Surrogate-model predictions for materials that may not exist (not calculations):

ML-r2SCAN, quasi-harmonic to first order gives BCu₂Sc in P6₃/mmc a r2SCAN-calculated average linear thermal expansivity at T = 300 K of 11.9 ppm/K.
ML-r2SCAN+U predicts that CuFe₂H₂O₁₀Ta₂ in P-1 (remark: without LO-TO splitting) has a highest optical phonon frequency at Γ of 3653 1/cm.
ML-r2SCAN+rVV10 predicts that amorphous Sb12Te76S12 (remark: a learned potential made the glass) has a density ρ of 5.52 g/cm^3.
ML-r2SCAN, quasi-harmonic to first order predicts that TeS in P63/mcm has a r2SCAN-calculated average linear thermal expansivity at T = 300 K of 22.9 ppm/K.
ML-DFT-r2SCAN predicts that SrIrScGa2 in I-4m2 has a plasma frequency ωp of 3.59 eV.
ML-r2SCAN with HSE06 band edges gives AuIn₂ on c-BN(110) (remark: this method failed a lab check) a Schottky barrier to the conduction band of 2.01 eV.
an ML model of a learned potential gives a-Si₂₁Sb₁₆S₆₃ (at.%) a density ρ of 2.47 g/cm^3.
ML-DFT-r2SCAN gives Ba3Ag4Al4 in I-43m a formation energy from the elements of -0.24 eV/atom.
ML-r2SCAN+rVV10 gives barium disilicate (100) with a potassium hexafluorosilicate (111) overlayer (remark: this method failed a lab check) an ideal work of separation (W_sep) of 0.44 J/m^2.
ML-G0W0 with spin-orbit coupling gives AgPSr₂ in R-3m an estimated VBM–CBM gap of 1.19 eV.
ML-r2SCAN with HSE06 band edges gives Hᵢ in Cu₂Se₃Ti in C2/m (remark: further charges may be stable) an ε(0/1+) − Ev of 0.66 eV.
ML-DFT-HSE06 predicts that BaCu3O4 in P4/mmm has an estimated VBM–CBM gap of 2.24 eV.